Surrogate-model predictions

According to ML-r2SCAN+rVV10, a TaRu(110) [P4/mmm]/Sn(110) [I4$_1$/amd] stack has a work of separation of 2.99 J/m².
According to ML-r2SCAN+rVV10, a TmNiSb(100) [F$\bar{4}$3m]/RbO(001) [Immm] stack has a work of separation of 0.46 J/m².
At the ML-r2SCAN+rVV10 level, I4/mmm TiH2(101) on Pnma SrCaSn(100) (remark: this method failed a lab check: work of separation) shows a work of separation of 0.85 J/m².
At the ML-r2SCAN+rVV10 level, an As$_2$Te$_3$(001) [C2/m]/FeAs$_2$(010) [Pnnm] stack shows a work of separation of 0.54 J/m².